Approximate values from a learned model for possibly hypothetical materials (not simulated directly).

With an ML model of the study of a defect (r2SCAN+rVV10, against HSE06's band edges), we obtain for interstitial Cl in MgZn3Te4 (space group P-43m) (remark: further charges may be stable) a defect's formation energy in mid-gap, under the growth that favours it of 2.21 eV.
Calculations on orthorhombic In2ScLa (space group Cmmm, no. 65) with ML-r²SCAN yield a plasma frequency of 3.21 eV.